Predictions of a model fitted to DFT (not calculations):

Formula; Symmetry; Method; Refractive index at 589 nm for light polarized along c
Cs₂UIBr₅; I4mm; ML-r2SCAN+U shifted to the HSE06 gap; 1.84
Sc₂V₄O₉; P3̄c1; ML-r2SCAN shifted to the HSE06 gap; 2.39
BaZn₄SeS₂; P4/mmm; ML-r2SCAN shifted to the HSE06 gap; 3.03
Ba₈Ca₄Mn₃O₁₈; R3̄c; ML-r2SCAN shifted to the HSE06 gap; 2.11
Ca₂MnWO₆; I4/m; ML-r2SCAN shifted to the HSE06 gap; 2.31
(IH4)4Rh(IO3)F6; R32; ML-r2SCAN+rVV10 shifted to the HSE06 gap; 1.79
Li₄ZrTiTe₂Se₂O₂; C2/m; ML-r2SCAN shifted to the HSE06 gap; 2.86
MgCdAs₄; F222; ML-r2SCAN shifted to the HSE06 gap; 4.08
Cu(HTeO3)2; P21/c; ML-r2SCAN shifted to the HSE06 gap; 1.94
Rb₂KCoF₆; Immm; ML-r2SCAN+U shifted to the HSE06 gap; 1.49
Sr2RhTaO6; P21/c; ML-r2SCAN shifted to the HSE06 gap; 2.32
RhFrF₄; I4₁/a; ML-r2SCAN shifted to the HSE06 gap; 1.66
Er₄Ge₆B₂O₂₁; Pmma; ML-r2SCAN shifted to the HSE06 gap + spin-orbit coupling; 1.86
Sr2CoTaO6; C2/m; ML-r2SCAN+U shifted to the HSE06 gap; 2.20
V3(PO4)2; Cmce; ML-r2SCAN+U shifted to the HSE06 gap; 1.87
Gd₂NbO₄(AsO₄); I4̄m2; ML-r2SCAN shifted to the HSE06 gap; 1.98
C₁₀H₁₈O₄S₂; P2₁/c; ML-r2SCAN+rVV10 shifted to the HSE06 gap; 1.66
RbAc(CN₂)₂; I422; ML-r2SCAN shifted to the HSE06 gap; 1.96
Mg₂CdSi₄Bi₄O₁₇; Pm; ML-r2SCAN shifted to the HSE06 gap; 1.98
RbBiSnCl₆; P312; ML-r2SCAN+rVV10 shifted to the HSE06 gap; 1.92
Cd2TeBr2; R-3m; ML-r2SCAN+rVV10 shifted to the HSE06 gap; 2.60
Ba₂YGaO₅; Cmc2₁; ML-r2SCAN+U shifted to the HSE06 gap; 1.93
NdTiTaO₆; Pna2₁; ML-r2SCAN shifted to the HSE06 gap; 2.23
KAgPtCl₆; P312; ML-r2SCAN+rVV10 shifted to the HSE06 gap; 1.98
Sr₃Ho₄O₉; R3̄m; ML-r2SCAN shifted to the HSE06 gap; 1.90
Rb₂CuBi; Cmcm; ML-r2SCAN+rVV10 shifted to the HSE06 gap; 4.21
KFr₂RhF₆; R3̄; ML-r2SCAN shifted to the HSE06 gap; 1.59
Au3SbS3; R3c; ML-r2SCAN shifted to the HSE06 gap; 3.45
Cs₃Pb₂P₇O₂₁; P1̄; ML-r2SCAN shifted to the HSE06 gap; 1.67
CuBrF; Pmmn; ML-r2SCAN+rVV10 shifted to the HSE06 gap; 1.97
Ra₂RuSi₂O₇; P4̄2₁m; ML-r2SCAN shifted to the HSE06 gap; 1.84
Mg₃V₂O₈ (magnesium orthovanadate); Cmce; ML-r2SCAN shifted to the HSE06 gap; 2.03